Estimated by a model fitted to DFT

Within ML-estimated r²SCAN+rVV10, cubic V$_{3}$Sn(100) deposited on hexagonal Ti$_{5}$Si$_{3}$(10-10) is found to have a work of separation of 4.19 J/m².
Within ML-estimated r²SCAN+rVV10, hexagonal NbAu$_{2}$(10-10) deposited on tetragonal CsN$_{3}$(110) (remark: this method failed a lab check: work of separation) is found to have a work of separation of 0.37 J/m².
Within ML-estimated r²SCAN+rVV10, orthorhombic LaLuO$_{3}$(001) deposited on orthorhombic CaZrO$_{3}$(010) is found to have a work of separation of 1.64 J/m².
Within ML-estimated r²SCAN+rVV10, I-43d Th3P4(110) on P6222 CrSi2(10-10) is found to have a work of separation of 3.12 J/m².
Within ML-estimated r²SCAN+rVV10, La(001) bonded to HfSiO$_{4}$(101) (remark: this method failed a lab check: a work of adhesion's change between two substrates) is found to have a work of separation of 1.83 J/m².
cubic Rh(111) deposited on cubic TmIn$_{3}$(110) was studied in ML-estimated r²SCAN+rVV10, where its work of separation equals 3.39 J/m².
orthorhombic TiB(001) deposited on rhombohedral KNdS$_{2}$(10-14) was studied in ML-estimated r²SCAN+rVV10 (remark: this method failed a lab check: work of separation), where its work of separation equals 1.53 J/m².
Within ML-estimated r²SCAN+rVV10, cubic Ti$_{2}$C(110) deposited on cubic BaSnO$_{3}$(110) (remark: this method failed a lab check: work of separation) is found to have a work of separation of 4.31 J/m².